Values estimated by a neural network for known or invented materials:

crystal & symmetry & method & shear modulus [GPa] \\
\hline
Ba10 O8 S12 V5 & #108 & ML-r²SCAN & 27 \\
Sb1 Se1 Zr1 & #62 & ML-r²SCAN & 48 \\
As3 S5 Si2 Ti2 Zr3 & #71 & ML-r²SCAN & 61 \\
Tm2GdNbO7 & Imma & ML-r²SCAN & 100 \\
In8As4Pd9Ru3 & P-4m2 & ML-r²SCAN & 42 \\
Ba8 Ni1 Zn2 & #12 & ML-r²SCAN & 5 \\
La2RhIr3P4 & P-4m2 & ML-r²SCAN & 79 \\
La14Ge2RuRh2 & I4/mmm & ML-r²SCAN & 18 \\
CsGe3As3 & Pmn21 & ML-r²SCAN+rVV10 & 17 \\
Fe7 In7 Mg1 Ni8 Si1 & #119 & ML-r²SCAN & 45 \\
Bi3 Br1 Mn2 O18 V5 & #13 & ML-r²SCAN+U+rVV10 & 32 \\
Ta4Yb & I4/m & ML-r²SCAN+rVV10 & 54 \\
Cu1 S3 Y1 Zn1 & #21 & ML-r²SCAN & 34 \\
Mg1 Sc1 Sn7 Ta2 & #160 & ML-PBEsol & 39 \\
O8 Ru3 Si1 & #71 & ML-PBEsol & 124 \\
O5 Se1 Sr8 & #82 & ML-r²SCAN+rVV10 & 29 \\
Mg4Pd2Sn5 & P2/m & ML-r²SCAN & 19 \\
Bi1 Mg1 Rb1 & #194 & ML-r²SCAN+rVV10 & 15 \\
Al2 Ba5 V1 & #63 & ML-HSE06 & 8 \\
CoCuGa2 & P1 & ML-r²SCAN & 68 \\
Ba3 Hf1 O7 Ti1 & #147 & ML-r²SCAN & 63 \\
Ta12VO33 & C2 & ML-r²SCAN & 76 \\
Si2Mo5H6Ir3 & P3m1 & ML-r²SCAN & 119 \\
Ni3 Ru1 Si2 V1 Zn3 & #139 & ML-r²SCAN & 72 \\